A fitted model's guesses for real and hypothetical materials (not calculations).

Calculations on the Ta-Cu-Sn compound TaCuSn2 [P4/nmm, #129] with ML-r2SCAN yield an estimated E_g of 0.00 eV.

Calculations on the Sc-Cu-Al compound Sc5CuAl4 [P4/mmm, #123] with ML-r2SCAN yield an estimated E_g of 0.00 eV.

Calculations on Tl2TeSe4 [C2/m] with ML-r²SCAN+rVV10 yield an estimated E_g of 0.48 eV.

With ML-r2SCAN, we obtain for ordered AmSe1.75S0.25 [P1, #1] an estimated E_g of 0.00 eV.